Surrogate-model predictions

## monoclinic zirconium dioxide [No. 14], Ta diffusing interstitially, triply positive
ML-HSE06 results
migration barrier: 2.46 eV

## 4H-silicon carbide [No. 186], vacancy-mediated Fe diffusion on the Si sublattice, doubly positive
ML-predicted r2SCAN results
migration barrier: 5.86 eV

## zinc telluride, vacancy-mediated Ag diffusion on the Zn sublattice, doubly negative
ML-estimated r2SCAN results
migration barrier: 1.12 eV

## silicon, vacancy-mediated Mn diffusion on the Si sublattice, net charge 0
estimated r2SCAN results
migration barrier: 1.36 eV

## gallium nitride, S diffusing interstitially, doubly positive
ML-estimated r2SCAN results
migration barrier: 1.27 eV

## BAs [F-43m], Nb migration by the vacancy mechanism, zinc-blende, on B's site, paired with a vacancy of B, charge 0
estimated r2SCAN results
migration barrier: 3.96 eV

## HfO2 [P21/c], As migration by the interstitial mechanism, monoclinic, charge +1
ML-HSE06 results
migration barrier: 2.61 eV

## Al2O3 [C2/m], Bi migration by the interstitial mechanism, θ-phase, charge +3
ML-r2SCAN results
migration barrier: 1.66 eV

## rutile germania [No. 136], vacancy-mediated Sb diffusion on the Ge sublattice, triply negative
surrogate r2SCAN results
migration barrier: 3.13 eV

## aluminum arsenide, Sb diffusing interstitially, singly negative
ML-estimated r2SCAN results
migration barrier: 1.07 eV

## hcp cobalt [No. 194], vacancy-mediated Hf diffusion on the Co sublattice
ML-predicted r2SCAN results
migration barrier: 1.05 eV

## zinc-blende ZnS [No. 216], vacancy-mediated Ba diffusion on the Zn sublattice, doubly negative
ML-r2SCAN results
migration barrier: 1.81 eV

## cadmium telluride, P diffusing interstitially, net charge +5
estimated r2SCAN results
migration barrier: 1.76 eV

## bixbyite scandia [No. 206], Co diffusing interstitially, doubly positive
ML-predicted r2SCAN results
migration barrier: 1.43 eV

## rutile tin dioxide [No. 136], S diffusing interstitially, doubly negative
surrogate HSE06 results
migration barrier: 0.48 eV

## rhombohedral LAO [No. 167], B diffusing interstitially, singly negative
ML-predicted HSE06 results
migration barrier: 1.71 eV

## zircon-type hafnium silicate [No. 141], S diffusing interstitially, net charge 0
surrogate r2SCAN results
migration barrier: 0.61 eV

## bulk 2H-tungsten disulfide [No. 194], P diffusing interstitially, singly positive
ML-predicted HSE06 results
migration barrier: 1.03 eV

## Ta [Im-3m], Sc migration by the vacancy mechanism, bcc, on Ta's site, paired with a vacancy of Ta
ML-estimated r2SCAN results
migration barrier: 0.91 eV

## niobium, vacancy-mediated Pt diffusion on the Nb sublattice
surrogate r2SCAN results
migration barrier: 1.38 eV

## NiSi [Pnma], Cl migration by the vacancy mechanism, orthorhombic, on Si's site, paired with a vacancy of Si
estimated r2SCAN results
migration barrier: 1.54 eV

## hexagonal lanthana [No. 164], vacancy-mediated As diffusion on the O sublattice, singly positive
estimated r2SCAN results
migration barrier: 2.05 eV